Estimates, from a fitted model

Among its properties, As₂Ba₃S₈ has an ML-estimated Debye temperature θ_D of 211 K.
The ML-estimated Debye temperature of P-62m ScSiRh is of order 550 K.
The ML-estimated Debye θ of Ba₀.₄₂Ni₄Sb₅.₄₃Sn₆.₅₇ has a value of 260 kelvins.
The ML-estimated Debye temperature of cubic NdPd₂Si (Fm3̄m) is on the order of 178 K.
The ML-estimated Debye temperature of Li₂P₇Pd₁₂ is roughly 224 kelvin.
K₂Nd₂S₉Sb₂ features an ML-estimated Debye temperature of 220 K.